At the ML-r2SCAN level, CoNb2 [Fd-3m, No. 227] shows a mean atomic volume of 15.7 Å³ per atom.
According to ML-r2SCAN, AuY11F36 [P1, No. 1] has a predicted minimum vertical gap between the valence and conduction bands of 2.08 eV.
At the ML-r2SCAN level, Ba5Sn2O9 [I4/mmm] shows an elastic modulus c12 of 68 GPa.
According to ML-r2SCAN, ZnScY2C [P4/mmm, No. 123] has a vibrational Helmholtz energy A_vib at 298 K of -13 meV atom⁻¹.